{"compound": "triclinic SrLa₂CoO₆", "space_group": "P1̄", "system": "diffusion of interstitial lanthanum, ion charge: 2, path: the easiest", "method": "ML-r2SCAN+U on a learned potential's paths", "migration energy barrier [eV]": 0.89}